Estimates, from a fitted model

Columns: ML-estimated formation enthalpy [eV/atom]; ML-estimated thermal conductivity [W/(m K)]; ML-estimated hardness [HV]; ML-estimated incompressibility [gigapascals]; ML-estimated Hill shear modulus [GPa]
SrEu | -0.07, 10.3, 27.5, 12, 7.3
MoO2F2 | -2.24, 2.54, 228, 22, 18.3
Nd3ClO4 | -3.62, 3.11, 462, 90, 43.5
Cs2NaF3 | -2.90, 0.76, 67, 29, 13.0
Eu6HgAs3I3Cl2 | -1.74, 0.83, 182, 30, 17.4
S7Cd2 | -0.34, 1.33, 171, 36, 16.3
Y2Ni | -0.31, 2.72, 263, 57, 18.5
CaH4F2S2 | -1.45, 1.69, 135, 22, 11.6